Rough figures, taken from calculations and perturbed at random

compound & space group & system & method & remark & result \\
\hline
CaF2 & - & O(i) in the -2 charge state, fluorite-type & approximate HSE06 & In r2SCAN a form with the displaced host atom further from the guest, or the host further rearranged, lies up to 0.1 eV below the lowest compact form & migration barrier (in all three dimensions) 1.43 eV \\
Cu2O & Pn-3m & boron migration by the interstitial mechanism, cuprite, charge +1 & approximate r2SCAN & The r2SCAN search in the smaller supercell gave a path whose top lies 0.4 eV above this path's highest saddle in that same cell; At the lowest form or the saddle a carrier is only weakly bound, and spreads over much of the supercell; The lowest form's or the saddle's largest moves, in the smaller cell and then in HSE06, add up to over 0.8 Å, so HSE06's value is less sure & migration energy (in all three dimensions) 0.49 eV \\
rutile GeO2 & - & O-site Cl with an adjacent O vacancy in the +1 charge state & approximate r2SCAN & - & migration energy (in all three dimensions) 4.41 eV \\
WS2 & - & Ga interstitial, q = +1, bulk 2H & approximate r2SCAN & r2SCAN's barrier changed by -0.15 eV from the smaller supercell to the larger, so it may not be converged in the cell's size & diffusion barrier (within the (0 0 1) plane) 1.1 eV \\